These notes report only estimates from a machine-learned model of what the named methods would give, not calculations or measurements. Some random noise has been added.

The binding energy (drop in energy from two distant neutral defects to one neutral pair) for a pair of adjacent defects in SiGe comprising a single Sb atom replacing Ge and substitutional Zr on the Ge site, according to ML-predicted HSE06, is 0.87 eV.
We consider the Ru(0001)/O-ended PdCoO2(0001) (delafossite structure) junction incorporating a sheet density of 6.3e14 B atoms per cm² (remark: this method has passed no lab check, and failed one on pairs that react), for which the ML-predicted r2SCAN+rVV10 film-substrate work of separation (including relaxation, with the impurity remaining on the surface where it is more stable) is 4.0 J/m2.
Going by ML-predicted r2SCAN, the relaxed work of separation (impurity left on the energetically preferred surface) for the Pd(001)/polar orthorhombic hafnia-type HfO2(210) interface after the addition of O impurities at 1.1e15 cm⁻² (remark: not checked against measurements) should be 0.5 J/m².
With exchange and correlation described by ML-predicted r2SCAN+rVV10, the relaxed separation work for Cd(0001) on B-ended AlB2(0001) (aluminium diboride structure) with O at a coverage of 3/4 ML where the two meet (remark: this method has passed no lab check, and failed one on pairs that react) is 0.75 J/m².
The ML-predicted r2SCAN data give the work of separation after relaxation for In(101) on Sr-ended SrMoO3(001) (cubic perovskite structure) with 8.9 H atoms per square nanometre where the two meet (remark: not checked against measurements) as 0.4 J/m².
[ML-predicted r2SCAN] The interfacial segregation energy (energy at the preferred interface site, taking the semiconductor interior as zero) for the Zr interstitial at the buried interface of Ru (hcp)-covered Si(110) (remark: an idealized interface) is -2.1 eV.
Applied to interstitial Ni at an interface site in the amorphous Al2Si2O7/Ge(001) stack (remark: an idealized interface; a learned potential made the glass), ML-predicted r2SCAN gives the interface segregation energy (lowest-energy interface site minus semiconductor bulk site) as -0.33 eV.
In the ML-predicted r2SCAN description of interstitial O placed at the Hf5Sn3-on-SiGe(110) interface (remark: an idealized interface), the dopant segregation energy is -1.95 eV.
The entry for the BaGe (relaxed from COD 2311050)/Si(001) interface with Zn substituting for Si (remark: an idealized interface) records the ML-predicted r2SCAN bulk-to-interface segregation energy as -1.79 eV.
Note on a complex of Na occupying one Si site and interstitial Na at nearest-neighbour separation in SiGe: binding energy (cost of moving the two defects far apart, all species neutral) with ML-predicted HSE06 is 2.4 eV.
For the minimum segregation energy (interface minus semiconductor interior, at the most favourable site) of the V/Si(110) heterointerface hosting an extra Cr atom between lattice sites (remark: an idealized interface), ML-predicted r2SCAN yields about -2.6 eV.
For the HfSi/SiGe(001) heterointerface hosting a single N atom replacing Si (remark: an idealized interface), the interfacial segregation energy at the ML-predicted r2SCAN level of theory is -3.5 eV.
For reference, the ML-predicted HSE06 binding energy of the added interstitial for the Fe interstitial held at a vacancy whose nearest neighbours include three S in Si (Fd-3m) (remark: all defects neutral) is 1.1 eV.
Property: binding energy (drop in energy from two distant neutral defects to one neutral pair); system: substitutional B on the Ge site immediately neighbouring the W_i defect in Ge; ML-predicted HSE06 value: 1.56 eV.
What does ML-predicted HSE06 give for the interstitial-to-cluster binding energy of the complex formed when interstitial Fe joins the vacancy-dopant cluster SeV in silicon (remark: all defects neutral)? about 2.93 eV.
Question: For a film of TiN(001) on C49-type TiSi2(111) with O at a dose of 1.3e15 cm^-2 at the interface (remark: not checked against measurements), what is the film-substrate work of separation (including relaxation, with the impurity remaining on the surface where it is more stable) in ML-predicted r2SCAN? Answer: 0.1 J/m².
